These calculated values have been blurred a little, so none is exact.

Our approximate HSE06 hybrid DFT estimate of the Ec − ε(0/-) for the Ga(Si)–Sn(Si) complex in α-quartz silicon dioxide is 6.31 eV.
Approximate r2SCAN meta-GGA ε(+/0) − Ev for C on Ga's site next to Fe on Ga's site in wurtzite GaN (P63mc): 1.53 eV.
The predicted ε(0/2-) − Ev for the La(Zr)–La(Zr) complex in monoclinic zirconium dioxide (No. 14) (remark: the host may rearrange around La_Zr–La_Zr(0)), using approximate r2SCAN meta-GGA, is 0.3 eV.
The approximate PBE0 number for the ε(2-/3-) − Ev of the C(O)–F(O) complex in HZO (No. 7, ordered alloy phase) is 5.94 eV.
Method: approximate r2SCAN+rVV10 with HSE06 band edges; property: VBO (bottom layer relative to the top layer); structure: a vertical PtTe2/MoSTe heterostructure of monolayers (remark: this method failed a lab check: barrier for holes); value: about -0.15 eV.
Based on approximate r2SCAN meta-GGA, the bulk-to-interface segregation energy ΔE_seg (In0.5Ga0.5As bulk reference) for F_i at the In0.5Al0.5As/In0.5Ga0.5As(001) heterointerface (1.44×10¹⁴/cm²) is estimated at -0.72 eV.
The approximate r2SCAN meta-GGA data give the binding energy of the complex (S(O)⁰ + F(i)⁰ ⇌ (S(O)–F(i))⁰, energy released on pairing) for the S(O)–F(i) complex in α-quartz silicon dioxide (remark: F_i can rearrange into a lower defect) as about 1.7 eV.
The entry for the cubic Pt(100)/6H SiC(10-10) interface (remark: this method failed a lab check: work of separation) records the approximate r2SCAN+rVV10 W_sep as 4.35 J m⁻².
Using approximate r2SCAN meta-GGA, we find that the upper bound on the migration barrier in the (1 0 0) plane for the C–vacancy pair moving on the O sublattice in polar orthorhombic hafnia (doubly negative) is 3.07 eV.
